Si₀.₆₉Al₀.₃₁O₀.₇₉N₀.₇ glass
functional: ML-r²SCAN with HSE06's shift
remark: a learned potential made the glass; this method failed a lab check
predicted Tauc optical gap: 5.2 eV

amorphous Sr65Sc20Zr8Hf7 oxynitride with 25% N
functional: ML-r²SCAN with HSE06's shift
remark: a learned potential made the glass; this method failed a lab check
predicted Tauc optical gap: 3.2 eV

Al₂O₃–GeO₂–TiO₂ glass (51.5 mol% Al₂O₃, 25.8 mol% GeO₂, 22.7 mol% TiO₂)
functional: ML-r²SCAN with HSE06's shift
remark: a learned potential made the glass; this method failed a lab check
predicted Tauc optical gap: 4.4 eV

Al₂O₃–Y₂O₃–SiO₂–B₂O₃ glass (33.6 mol% Al₂O₃, 22.4 mol% Y₂O₃, 40 mol% SiO₂, 4 mol% B₂O₃)
functional: ML-r²SCAN with HSE06's shift
remark: a learned potential made the glass; this method failed a lab check
predicted Tauc optical gap: 6.2 eV

Ta₂O₅–B₂O₃–ZrO₂–SrO glass (37.5 mol% Ta₂O₅, 29.2 mol% B₂O₃, 21.7 mol% ZrO₂, 11.7 mol% SrO)
functional: ML-r²SCAN with HSE06's shift
remark: a learned potential made the glass; this method failed a lab check
predicted Tauc optical gap: 4.9 eV

Si₀.₇₁Al₀.₂₉O₀.₆₇N₀.₇₉ glass
functional: ML-r²SCAN with HSE06's shift
remark: a learned potential made the glass; this method failed a lab check
predicted Tauc optical gap: 5.1 eV

amorphous Mo87Sn13 oxynitride with 6% N
functional: ML-r²SCAN with HSE06's shift
remark: a learned potential made the glass; this method failed a lab check
predicted Tauc optical gap: 3.7 eV

Se₃₁Sn₂₅Ge₂₂Te₂₂ glass
functional: ML-r²SCAN with HSE06's shift
remark: a learned potential made the glass; this method failed a lab check
predicted Tauc optical gap: 0.6 eV

Zr₀.₈₁Si₀.₁₄Al₀.₀₅O₀.₈₃N₀.₇₆ glass
functional: ML-r²SCAN with HSE06's shift
remark: a learned potential made the glass; this method failed a lab check
predicted Tauc optical gap: 3.2 eV

amorphous Si50Y31B19 oxide
functional: ML-r²SCAN with HSE06's shift
remark: a learned potential made the glass; this method failed a lab check
predicted Tauc optical gap: 6.6 eV

amorphous Hf58Ti42 oxide
functional: ML-r²SCAN with HSE06's shift
remark: a learned potential made the glass; this method failed a lab check
predicted Tauc optical gap: 4.2 eV

Ta₂O₅–La₂O₃–Al₂O₃ glass (59 mol% Ta₂O₅, 27 mol% La₂O₃, 14 mol% Al₂O₃)
functional: ML-r²SCAN with HSE06's shift
remark: a learned potential made the glass; this method failed a lab check
predicted Tauc optical gap: 4.9 eV

Al₅₆As₂₄Si₁₂Ge₈ glass
functional: ML-r²SCAN with HSE06's shift
remark: a learned potential made the glass; this method failed a lab check
predicted Tauc optical gap: 1.7 eV

amorphous B86Nb14 oxide
functional: ML-r²SCAN with HSE06's shift
remark: a learned potential made the glass; this method failed a lab check
predicted Tauc optical gap: 4.9 eV

amorphous Al29Ge4S67
functional: ML-r²SCAN with HSE06's shift
remark: a learned potential made the glass; this method failed a lab check
predicted Tauc optical gap: 2.8 eV

HfO₂–K₂O glass (85.7 mol% HfO₂, 14.3 mol% K₂O)
functional: ML-r²SCAN with HSE06's shift
remark: a learned potential made the glass; this method failed a lab check
predicted Tauc optical gap: 5.5 eV

amorphous Y69Si31 oxynitride with 42% N
functional: ML-r²SCAN with HSE06's shift
remark: a learned potential made the glass; this method failed a lab check
predicted Tauc optical gap: 3.8 eV

Se₅₂Sb₃₇Te₁₁ glass
functional: ML-r²SCAN with HSE06's shift
remark: a learned potential made the glass; this method failed a lab check
predicted Tauc optical gap: 1.2 eV

TiAlYON glass (21.4 at.% Ti, 16.5 at.% Al, 3.3 at.% Y, 31.8 at.% O and 27.1 at.% N)
functional: ML-r²SCAN with HSE06's shift
remark: a learned potential made the glass; this method failed a lab check
predicted Tauc optical gap: 3.3 eV

Al₂O₃–SrO–ZrO₂ glass (51.5 mol% Al₂O₃, 30.3 mol% SrO, 18.2 mol% ZrO₂)
functional: ML-r²SCAN with HSE06's shift
remark: a learned potential made the glass; this method failed a lab check
predicted Tauc optical gap: 5.6 eV

GeO₂–SiO₂–La₂O₃ glass (71.1 mol% GeO₂, 27.4 mol% SiO₂, 1.5 mol% La₂O₃)
functional: ML-r²SCAN with HSE06's shift
remark: a learned potential made the glass; this method failed a lab check
predicted Tauc optical gap: 5.2 eV

amorphous Hf46La38Sc16 oxynitride with 19% N
functional: ML-r²SCAN with HSE06's shift
remark: a learned potential made the glass; this method failed a lab check
predicted Tauc optical gap: 3.8 eV

Nb₂O₅–SiO₂ glass (42.9 mol% Nb₂O₅, 57.1 mol% SiO₂)
functional: ML-r²SCAN with HSE06's shift
remark: a learned potential made the glass; this method failed a lab check
predicted Tauc optical gap: 4.4 eV

Nb₂O₅–Al₂O₃–TeO₂–ZnO glass (55.1 mol% Nb₂O₅, 14.4 mol% Al₂O₃, 16.9 mol% TeO₂, 13.6 mol% ZnO)
functional: ML-r²SCAN with HSE06's shift
remark: a learned potential made the glass; this method failed a lab check
predicted Tauc optical gap: 4.1 eV

amorphous La41Hf37Zr19Si3 oxide
functional: ML-r²SCAN with HSE06's shift
remark: a learned potential made the glass; this method failed a lab check
predicted Tauc optical gap: 5.4 eV

amorphous Ta51Bi49 oxide
functional: ML-r²SCAN with HSE06's shift
remark: a learned potential made the glass; this method failed a lab check
predicted Tauc optical gap: 4.0 eV

Ga₂O₃–Al₂O₃–SiO₂ glass (67.6 mol% Ga₂O₃, 17.6 mol% Al₂O₃, 14.8 mol% SiO₂)
functional: ML-r²SCAN with HSE06's shift
remark: a learned potential made the glass; this method failed a lab check
predicted Tauc optical gap: 3.8 eV

Se₅₇Sb₂₅Ge₁₈ glass
functional: ML-r²SCAN with HSE06's shift
remark: a learned potential made the glass; this method failed a lab check
predicted Tauc optical gap: 1.2 eV

Te₇₈Ge₁₄Ti₈ glass
functional: ML-r²SCAN with HSE06's shift
remark: a learned potential made the glass; this method failed a lab check
predicted Tauc optical gap: 0.7 eV

HfO₂–Li₂O–Ta₂O₅ glass (67.5 mol% HfO₂, 16.6 mol% Li₂O, 15.9 mol% Ta₂O₅)
functional: ML-r²SCAN with HSE06's shift
remark: a learned potential made the glass; this method failed a lab check
predicted Tauc optical gap: 5.0 eV

TiO₂–Nb₂O₅–SiO₂ glass (70.5 mol% TiO₂, 15.6 mol% Nb₂O₅, 13.9 mol% SiO₂)
functional: ML-r²SCAN with HSE06's shift
remark: a learned potential made the glass; this method failed a lab check
predicted Tauc optical gap: 4.1 eV

SiO₂-B₂O₃ glass (molar ratio 98.5:1.5)
functional: ML-r²SCAN with HSE06's shift
remark: a learned potential made the glass; this method failed a lab check
predicted Tauc optical gap: 8.1 eV